# Approximate values from a learned model for possibly hypothetical materials (not simulated directly)

With ML-r2SCAN, we obtain for amorphous Hf77La17Lu6 oxynitride with 18% N (remark: a learned potential made the glass) a static dielectric constant of 21.8.